ML-DFT-r2SCAN predicts that hexagonal LaPtSr (space group P-62m, no. 189) has a cell volume per atom of 30.3 Å3/atom.